amorphous Mg30Sb34Te36 / ML-r2SCAN with HSE06's shift (remark: a learned potential made the glass; this method failed a lab check) / predicted Tauc gap: 1.10 eV